Machine-learning estimates, not calculations

At the surrogate r2SCAN+rVV10 level, copper(001) on top of rock salt-structured vanadium nitride (001) (remark: this method has passed no lab check, and failed one on pairs that react) shows an ideal work of separation of 1.87 J/m².
At the surrogate r2SCAN+rVV10 level, orthorhombic Hf3AlN(021)/hexagonal tungsten carbide (10-10) shows an ideal work of separation of 5.03 J/m².
At the surrogate r2SCAN+rVV10 level, R3m NiS(11-20) on R-3c LaCuO3(01-12) shows an ideal work of separation of 1.54 J/m².
According to surrogate r2SCAN+rVV10, cubic yttrium phosphide (100)/cubic sodium sulfide (111) (remark: this method failed a lab check: work of separation) has an ideal work of separation of 0.45 J/m².